{"compound": "Ca2W3O8", "space_group": "Cm", "method": "ML-r²SCAN+U", "mean linear thermal expansion at 300 K [ppm/K]": 5}
{"compound": "IrSb2O6", "space_group": "P42/mnm", "method": "ML-r²SCAN", "plasma frequency [eV]": 2.7}
{"compound": "SrB2TeO6", "space_group": "R-3", "method": "ML-r²SCAN", "shear modulus [GPa]": 41}
{"compound": "SiGe(100) with a Hf4CuSi4 overlayer", "method": "ML-r²SCAN", "interface energy [J/m²]": 1.1}
{"compound": "MgZnSe2", "space_group": "Pmc21", "system": "Zn vacancy, in the growth that favours it most", "method": "ML-r²SCAN with HSE06 band edges", "remark": "further charges may be stable", "formation energy with Fermi level in mid gap [eV]": 1.5}
{"compound": "Ca2Ir5P4", "space_group": "Fmmm", "method": "ML-r²SCAN", "plasma frequency [eV]": 3.2}
{"compound": "Ti2Be2V7Cd4Mo4", "space_group": "R-3m", "system": "(0001) surface", "method": "ML-RPBE", "adsorption energy of S by RPBE [eV]": -0.2}
{"compound": "SrSn2Se3", "space_group": "Immm", "method": "ML-DD-RSH-CAM with spin-orbit coupling", "predicted band gap [eV]": 0.8}